Machine-learning estimates, not calculations

compound  symmetry  system  theory  remark  result
molybdenite (MoS2)  P63/mmc  Al at a site normally held by Mo and Ga at a site normally held by Mo side by side  ML-estimated HSE06  -  binding energy of the complex formed via Al_Mo(-2) + Ga_Mo(-2) → Al_Mo–Ga_Mo(-4) -1.03 eV
theta-Al2O3  C2/m  nearest-neighbour pair of the Al_i defect and As on the O sublattice  ML-predicted HSE06  shallow levels aren't counted  transition level for +5/+4 relative to the VBM 0.14 eV
4H-SiC  -  B-on-Si substitution next to one S atom in place of a host Si atom  surrogate HSE06  -  binding energy of the complex formed via B_Si(-1) + S_Si(0) → B_Si–S_Si(-1) 0.33 eV
C  Fd-3m  Au migration by the vacancy mechanism, diamond-cubic, on C's site, paired with a vacancy of C, charge -1  ML-estimated r2SCAN  -  hopping barrier for long-range diffusion 9.75 eV
ZnO  -  Ar_i, q = 0, wurtzite  estimated r2SCAN  -  migration energy 0.85 eV
baddeleyite-type HfO2  -  single O interstitial paired with K occupying one Hf site at nearest-neighbour distance  ML-HSE06  -  pair binding energy (K_Hf(+1) + O_i(0) → K_Hf–O_i(+1)) 1.82 eV
cubic GaAs  -  nearest-neighbor pair of a Mg_Ga substitution and hafnium replacing a gallium atom  estimated HSE06  -  equilibrium binding energy at the valence band's top 0.31 eV
Si  -  interstitially diffusing In, q = 0, diamond-cubic  estimated r2SCAN  -  diffusion barrier 1.39 eV
monoclinic ZrO2  P21/c  chlorine on the oxygen site next to a copper interstitial  surrogate HSE06  -  binding energy of the 0 complex 0.75 eV
wurtzite AlN  -  Ca substituting for Al as a nearest neighbour of In on the Al sublattice  ML-estimated HSE06  -  reaction energy gain for Ca_Al(-1) + In_Al(0) → Ca_Al–In_Al(-1) -0.1 eV
A-type La2O3  -  Ga occupying one La site directly beside the Y-on-La substitution  ML-HSE06  -  pair binding energy at total charge +1 0.16 eV
h-BN  P63/mmc  nearest-neighbor pair of substitutional S on the N sublattice and As at a B site  estimated HSE06  shallow levels aren't counted  +1/-1 level, VBM-referenced 3.89 eV
wurtzite GaN  P63mc  Hf on Ga's site next to interstitial Cu  ML-predicted HSE06  -  binding energy of the pair in charge state +2 -0.22 eV
wurtzite BeO  -  B on Be's site next to Ge on Be's site  ML-HSE06  shallow levels aren't counted  charge transition level (+3/+1) below the conduction band minimum 5.32 eV
rhombohedral YOF  -  mobile interstitial Au with charge +1  estimated HSE06  -  migration energy 1.32 eV
β-Ga2O3  -  one Hf atom in place of a host Ga atom with the Se_O substitutional defect as its nearest neighbour  ML-estimated HSE06  -  fixed-charge binding energy for Hf_Ga(+1) + Se_O(+2) → Hf_Ga–Se_O(+3) -0.99 eV